Estimates for ideal, clean interfaces

Calculations on the La2O3(0001) (P-3m1)/InI(010) (Cmcm) interface with surrogate r2SCAN+rVV10 yield a W_sep of 0.44 J/m². Calculations on the CuGaSe2(101) (I-42d)/KNO3(11-20) (R3m) interface with surrogate r2SCAN+rVV10 yield a W_sep of 0.35 J/m². Calculations on the Nb5Si3(100) (I4/mcm)/In(001) (I4/mmm) interface with surrogate r2SCAN+rVV10 yield a W_sep of 2.51 J/m². With surrogate r2SCAN+rVV10, we obtain for the Th3N4(0001) (R-3m)/LaCuO2(11-20) (R-3m) interface a W_sep of 1.05 J/m². Calculations on P63/mmc La(0001) on P63/mmc AuSn(10-11) with surrogate r2SCAN+rVV10 yield a W_sep of 2.83 J/m². With surrogate r2SCAN+rVV10, we obtain for the Pt(110) (Fm-3m)/CrB(010) (Cmcm) interface a W_sep of 5.04 J/m². Calculations on the Co(111) (Fm-3m)/Mg3Sb2(01-11) (P-3m1) interface with surrogate r2SCAN+rVV10 (remark: this method failed a lab check: work of separation) yield a W_sep of 1.74 J/m². Calculations on the PdAs2(110) (Pa-3)/CuAlO2(01-12) (R-3m) interface with surrogate r2SCAN+rVV10 (remark: this method failed a lab check: work of separation) yield a W_sep of 0.79 J/m². With surrogate r2SCAN+rVV10, we obtain for the Mo5Ge3(100) (I4/mcm)/HoTe(100) (Fm-3m) interface a W_sep of 1.78 J/m². Calculations on the Ti(10-10) (P63/mmc)/PdCu3(100) (Pm-3m) interface with surrogate r2SCAN+rVV10 yield a W_sep of 4.17 J/m². With surrogate r2SCAN+rVV10, we obtain for the CoAl(110) (Pm-3m)/PaIr3(110) (Pm-3m) interface a W_sep of 5.04 J/m². With surrogate r2SCAN+rVV10, we obtain for the GeS(100) (Pnma)/Cs2S(101) (Pnma) interface a W_sep of 0.39 J/m². Calculations on the FePt(001) (P4/mmm)/CuSe2(010) (Pnnm) interface with surrogate r2SCAN+rVV10 yield a W_sep of 2.91 J/m². Calculations on the CuPN2(110) (I-42d)/AlN(10-10) (P63mc) interface with surrogate r2SCAN+rVV10 yield a W_sep of 1.85 J/m². With surrogate r2SCAN+rVV10, we obtain for the KYS2(0001) (R-3m)/Ag2O3(110) (Fdd2) interface a W_sep of 0.9 J/m². Calculations on the Ac(110) (Fm-3m)/BaHCl(001) (P4/nmm) interface with surrogate r2SCAN+rVV10 (remark: this method failed a lab check: work of separation) yield a W_sep of 0.33 J/m². Calculations on TiN(001) on a B-ended aluminium diboride-type TaB2(0001) substrate with surrogate r2SCAN+rVV10 (remark: this method has passed no lab check, and failed one on pairs that react) yield a W_sep of 1.99 J/m². With surrogate r2SCAN+rVV10, we obtain for Pnma NiSi(111) on Immm CsS(101) (remark: this method failed a lab check: work of separation) a W_sep of 1.36 J/m². With surrogate r2SCAN+rVV10, we obtain for the Ca3GeO(121) (Imma)/Ag2O(110) (Pn-3m) interface a W_sep of 3.13 J/m². With surrogate r2SCAN+rVV10, we obtain for the WSi2(001) (I4/mmm)/W2C(111) (Pbcn) interface a W_sep of 4.26 J/m². With surrogate r2SCAN+rVV10, we obtain for Al3Sc(111) on a rock salt-type TiN(001) substrate (remark: this method has passed no lab check, and failed one on pairs that react) a W_sep of 1.65 J/m². Calculations on the YGe(010) (Cmcm)/MnSb(10-10) (P63/mmc) interface with surrogate r2SCAN+rVV10 yield a W_sep of 1.72 J/m². Calculations on P42/mnm IrO2(110) on I41/amd BaCu2O2(112) with surrogate r2SCAN+rVV10 (remark: this method failed a lab check: work of separation) yield a W_sep of 1.86 J/m². Calculations on the Sb(01-15) (R-3m)/CaPtO3(010) (Cmcm) interface with surrogate r2SCAN+rVV10 (remark: this method failed a lab check: work of separation) yield a W_sep of 2.18 J/m². Calculations on the Cu(100) (Fm-3m)/CrB(010) (Cmcm) interface with surrogate r2SCAN+rVV10 yield a W_sep of 3.55 J/m². Calculations on the W(100) (Im-3m)/AuSn(10-11) (P63/mmc) interface with surrogate r2SCAN+rVV10 yield a W_sep of 3.76 J/m². With surrogate r2SCAN+rVV10, we obtain for the Bi(0001) (R-3m)/TaIr3(100) (Pm-3m) interface a W_sep of 2.62 J/m². With surrogate r2SCAN+rVV10, we obtain for the LaLuO3(001) (Pnma)/LiZnN(110) (F-43m) interface a W_sep of 1.93 J/m². Calculations on the VTc(111) (Pm-3m)/ThTe(111) (Pm-3m) interface with surrogate r2SCAN+rVV10 yield a W_sep of 3.65 J/m². With surrogate r2SCAN+rVV10, we obtain for Pnma Cr3C2(101) on Fm-3m Ni(110) a W_sep of 4.09 J/m². Calculations on the MoP2(010) (Cmc21)/ZnF2(110) (P42/mnm) interface with surrogate r2SCAN+rVV10 (remark: this method failed a lab check: work of separation) yield a W_sep of 0.34 J/m². Calculations on the Pt2Si(101) (I4/mmm)/TcP3(100) (Pnma) interface with surrogate r2SCAN+rVV10 (remark: this method failed a lab check: work of separation) yield a W_sep of 2.16 J/m².